Estimates from a network trained on simulations for known or invented materials (not first-principles results)

[ML-r2SCAN+rVV10] Cu3Au(111)–ML BiOCl interface: unrelaxed work of separation = 0.4 J/m²
[ML-r2SCAN+rVV10] VSe2–ML MoSSe (S side down) interface: unrelaxed work of separation = 0.3 J/m²
[ML-r2SCAN+rVV10] monolayer MoSe2 on TaS2: unrelaxed work of separation = 0.4 J/m²
[ML-r2SCAN+rVV10] monolayer Bi2Te3 on Bi(01-12): unrelaxed work of separation = 0.3 J/m²
[ML-r2SCAN+rVV10] ZrN(100)–ML GaTe interface: unrelaxed work of separation = 1.0 J/m²
[ML-r2SCAN+rVV10] monolayer BiOCl on Au(110): unrelaxed work of separation = 0.4 J/m²
[ML-r2SCAN+rVV10] Tl(0001)–ML MoSe2 interface: unrelaxed work of separation = 0.5 J/m²
[ML-r2SCAN+rVV10] TaN(100)–ML ZrNCl interface: unrelaxed work of separation = 1.4 J/m²
[ML-r2SCAN+rVV10] monolayer SnSe on WSi2(110): unrelaxed work of separation = 1.5 J/m²
[ML-r2SCAN+rVV10] Cu3Au(111)–ML WSSe (S side down) interface: unrelaxed work of separation = 0.7 J/m²
[ML-r2SCAN+rVV10] PdBi2–ML PbI2 interface: unrelaxed work of separation = 0.2 J/m²
[ML-r2SCAN+rVV10] monolayer antimonene on Ir(100): unrelaxed work of separation = 2.5 J/m²
[ML-r2SCAN+rVV10] NbSe2–ML MoS2 interface: unrelaxed work of separation = 0.3 J/m²
[ML-r2SCAN+rVV10] TaN(110)–ML GaS interface: unrelaxed work of separation = 2.8 J/m²
[ML-r2SCAN+rVV10] Ni(100)–ML HfSe2 interface: unrelaxed work of separation = 1.3 J/m²
[ML-r2SCAN+rVV10] Ti2CCl2–ML SnO interface: unrelaxed work of separation = 0.2 J/m²
[ML-r2SCAN+rVV10] Mo(100)–ML arsenene interface: unrelaxed work of separation = 4.9 J/m²
[ML-r2SCAN+rVV10] AuIn2(111)–ML GaTe interface: unrelaxed work of separation = 0.3 J/m²
[ML-r2SCAN+rVV10] RuO2(110)–ML WSi2N4 interface: unrelaxed work of separation = 0.4 J/m²
[ML-r2SCAN+rVV10] CoSi2(111)–ML MoSSe (S side down) interface: unrelaxed work of separation = 0.4 J/m²
[ML-r2SCAN+rVV10] monolayer α-In2Se3 (octahedral In down) on Pb(111): unrelaxed work of separation = 0.5 J/m²
[ML-r2SCAN+rVV10] Pd(100)–ML MoSe2 interface: unrelaxed work of separation = 1.5 J/m²
[ML-r2SCAN+rVV10] Re(10-10)–ML GaS interface: unrelaxed work of separation = 1.7 J/m²
[ML-r2SCAN+rVV10] W(100)–ML MoS2 interface: unrelaxed work of separation = 2.8 J/m²